Surrogate-model predictions

With ML-estimated r²SCAN+rVV10, we obtain for LaAlO$_{3}$(0001) (R$\bar{3}$c) with a CaGeN$_{2}$(101) (I$\bar{4}$2d) overlayer a work of separation of 1.96 J/m².
With ML-estimated r²SCAN+rVV10, we obtain for Pnma GeSe(100) on Fm-3m BaS(100) a work of separation of 0.51 J/m².